{"formula": "ML α-In2Se3 (tetrahedral In down) contacted by Ir (110)", "xc": "ML-r²SCAN+rVV10", "work of adhesion W_adh for rigid separation [J/m^2]": 2.73}
{"formula": "Ba2CuO5C", "sg": "I4/m", "xc": "ML-r²SCAN and HSE06", "total (electronic + ionic) dielectric constant": 13.1}
{"formula": "ZrRu2Br5Cl2", "sg": "P-3m1", "xc": "ML-HSE06", "predicted E_g [eV]": 1.01}
{"formula": "Sn5Ni2Mg3O15", "sg": "Cmcm", "case": "Mg-on-Sn antisite defect, optimal growth conditions for forming the defect", "xc": "ML-r²SCAN with HSE06 band edges", "remark": "further charges may be stable", "formation energy ΔE_f with the Fermi level at the center of the bandgap [eV]": 1.83}
{"formula": "Cu2Ta4Fe", "sg": "Ama2", "xc": "ML-r2SCAN", "plasma frequency ω_p [eV]": 2.56}
{"formula": "crystalline Nb3Al–amorphous ZrO2 interface, interfacial oxygen 4.5 nm⁻²", "xc": "ML-r2SCAN", "remark": "a learned potential made the glass; this method failed a lab check", "gate electrode EWF [eV]": 3.81}
{"formula": "Ti3AlN (100)/MgSe2 (110)", "xc": "ML-r²SCAN+rVV10 with HSE06 band edges", "remark": "this method failed a lab check", "n-type Schottky barrier [eV]": 0.99}
{"formula": "a-Pb25.2Ta14.2O60.6", "xc": "ML-r²SCAN with HSE06's shift", "remark": "a learned potential made the glass; this method failed a lab check", "predicted optical band gap (Tauc) [eV]": 3.47}
{"formula": "KTl3Sn4S6", "sg": "P21", "case": "(001) surface", "xc": "ML-r²SCAN+rVV10", "surface energy per unit area [J/m^2]": 0.29}
{"formula": "BeMgCo4O8", "sg": "P63mc", "case": "(11-20) surface", "xc": "ML-r²SCAN+U", "valence band maximum below the vacuum level [eV]": 5.64}
{"formula": "ErAu contact to Si (111)", "xc": "ML-r2SCAN", "interfacial energy σ [J/m^2]": 0.35}
{"formula": "a-Ti15.1Al10.5Hf9.5O64.9", "xc": "ML-r²SCAN+rVV10", "remark": "a learned potential made the glass", "formation energy per atom [eV/atom]": -3.40}